Crystal  Space group  System  Functional  Remark  (1+/0) level relative to the valence band maximum [eV]
O6S2Ti  P2_1/c, no. 14  zinc substituting for titanium (Zn_{Ti})  ML-HSE06  further charges may be stable  0.73
CdO6V2  C2/m, no. 12  nickel substituting for vanadium (Ni_{V})  ML-r2SCAN with HSE06 band edges  further charges may be stable  1.12